These calculated values have been blurred a little, so none is exact.

As for MgS/ZnxMg1−xS (x = 0.125), coherently strained to (110)-oriented GaAs, the hole barrier from the first layer into the second with approximate HSE06 + spin-orbit coupling comes out at -0.2 eV.
For a system consisting of InxAl1−xAs (x = 0.6875)/In0.8125Ga0.1875As0.8125P0.1875, coherently strained to (001)-oriented In0.6875Ga0.3125As, the approximate HSE06 + spin-orbit coupling hole barrier from the first layer into the second is -0.11 eV.
Checked the approximate HSE06 + spin-orbit coupling hole barrier from the first layer into the second for Si0.4375Ge0.4375Sn0.125/Ge, coherently strained to (001)-oriented Ge and got -0.02 eV.
Evaluating the hole barrier from the first layer into the second for KNbO3/AgTaO3, coherently strained to (001)-oriented SrTiO3 with approximate dielectric-dependent hybrid + spin-orbit coupling gives about -0.65 eV.
With the approximate HSE06 + spin-orbit coupling functional, the hole barrier from the first layer into the second for Cd0.5Mg0.5S0.6875Te0.3125/MgS1−xTex (x = 0.375), coherently strained to (001)-oriented CdS0.125Se0.875 works out to 0.01 eV.
When Hg0.0625Zn0.9375S0.3125Se0.6875/Hg0.125Zn0.875Se on GaAs(001) is treated with approximate HSE06 + spin-orbit coupling, the hole barrier from the first layer into the second is about -0.13 eV.
At the approximate HSE06 + spin-orbit coupling level, the hole barrier from the first layer into the second for InxAl1−xN (x = 0.3125)/AlxGa1−xN (x = 0.375), coherently strained to (0001)-oriented GaN (remark: this method failed a lab check: barrier for holes) is 0.3 eV.
As for Si1−xSnx (x = 0.09375)/Si1−xGex (x = 0.15625), coherently strained to (001)-oriented Si0.84375Ge0.15625, the hole barrier from the first layer into the second with approximate HSE06 + spin-orbit coupling comes out at about 0.06 eV.
This section concerns In0.375Al0.625P/In0.0625Al0.9375As on GaAs(001), whose hole barrier from the first layer into the second in approximate HSE06 + spin-orbit coupling is about -0.39 eV.
Entry for In0.0625Ga0.9375Sb/AlSb on GaSb(001): approximate HSE06 + spin-orbit coupling hole barrier from the first layer into the second = about 0.23 eV.
For the hole barrier from the first layer into the second for Zn0.875Mg0.125S0.25Te0.75/Zn0.6875Mg0.3125S0.5Te0.5, coherently strained to (001)-oriented InP, the approximate HSE06 + spin-orbit coupling value is about 0.38 eV.
[approximate HSE06 + spin-orbit coupling] The hole barrier from the first layer into the second for GaSb/In0.4375Ga0.5625As0.375Sb0.625, coherently strained to (001)-oriented GaSb is 0.08 eV.
The hole barrier from the first layer into the second that approximate HSE06 + spin-orbit coupling assigns to InAs1−xPx (x = 0.625)/InAs1−xPx (x = 0.5), coherently strained to (001)-oriented InAs0.5P0.5 is 0.08 eV.
Property: hole barrier from the first layer into the second; system: In0.75Ga0.25As0.5625P0.4375/InP on InP(001); approximate HSE06 + spin-orbit coupling value: 0.5 eV.
For the hole barrier from the first layer into the second of In0.5Ga0.5As0.6875Sb0.3125/InxAl1−xAs (x = 0.8125), coherently strained to (001)-oriented InP, approximate HSE06 + spin-orbit coupling yields 0.40 eV.
